Estimates for ideal, clean interfaces

cubic HfO2(110) on Ge2ON2(110) was studied in ML-predicted r2SCAN+rVV10, where its ideal work of separation equals 2.26 J/m^2. Au(111) on CdBr2(0001) was studied in ML-predicted r2SCAN+rVV10 (remark: this method failed a lab check: work of separation), where its ideal work of separation equals 0.37 J/m^2. I4/m Ba2CaWO6(112) on R-3m KErS2(10-14) was studied in ML-predicted r2SCAN+rVV10, where its ideal work of separation equals 0.81 J/m^2. Within ML-predicted r2SCAN+rVV10, Ru5Si3(010) on Tm(10-11) is found to have an ideal work of separation of 4.15 J/m^2. Within ML-predicted r2SCAN+rVV10, RbLuO2(10-14) on trigonal La2O3(0001) is found to have an ideal work of separation of 0.97 J/m^2. Within ML-predicted r2SCAN+rVV10, Dy(10-10) on Mo3Ge(100) is found to have an ideal work of separation of 3.43 J/m^2. Within ML-predicted r2SCAN+rVV10, Pm-3m FeNi3(100) on P-3m1 Ti2O(0001) is found to have an ideal work of separation of 6.28 J/m^2. Within ML-predicted r2SCAN+rVV10, TaP(103) on NiSi2(111) is found to have an ideal work of separation of 1.85 J/m^2. Pt2Te3(0001) on HfRu(111) was studied in ML-predicted r2SCAN+rVV10, where its ideal work of separation equals 2.24 J/m^2. Rh(111) deposited on TaN-terminated Ta2N(11−21) (ε-Fe2N type) was studied in ML-predicted r2SCAN+rVV10 (remark: this method has passed no lab check, and failed one on pairs that react), where its ideal work of separation equals 5.2 J/m^2. MoSi2(110) on LaRh2(111) was studied in ML-predicted r2SCAN+rVV10, where its ideal work of separation equals 3.12 J/m^2. Within ML-predicted r2SCAN+rVV10, NbPd3(001) on RuAl(100) is found to have an ideal work of separation of 6.09 J/m^2.